Estimates, from a fitted model

For each compound: ML-estimated longitudinal sound velocity [km/s]; ML-estimated volume modulus [GPa]; ML-estimated formation energy [eV atom⁻¹]
CrSnTe3: 2.83 33 -0.31
CrPd3: 4.77 170 -0.11
In5As9Se12: 2.94 27 -0.32
RbPbTe2: 2.58 25 -0.66
palladium monocarbide: 5.5 170 0.23
Mg2Si0.44Sn0.55Bi0.0098Sb0.0002: 5.8 47 -0.25
AgGa0.06Al0.94Te2: 3.55 44 -0.43
Cu2.9Ag0.1SbSe4: 3.92 62 -0.22
Ti2C0.7Ir0.3S: 6.9 180 -1.22
BaBe2P2: 5.8 66 -0.85
ScIn1.8Al1.2C3: 6.8 130 -0.10
ZrBFe: 6.8 180 -0.59
AgAuAs4O12: 4.38 68 -1.05
AgCd2AlS4: 4.42 63 -0.82
Li4Zn2Ge2MoC: 5.4 71 -0.27
AlFe2Ge: 6.5 180 -0.21
Sr(HO)2: 4.34 32 -2.01
Sr2MgAs2: 4.32 42 -1.19
La0.9Er0.1: 2.69 29 -0.06
NaV2Sb3O10: 4.52 49 -1.97
LiRhF4: 4.89 63 -2.27
K0.13Sr0.87Ru2As2: 4.22 66 -0.66
Zr2Bi: 3.95 90 -0.55
F2: 2.49 4.0 -0.22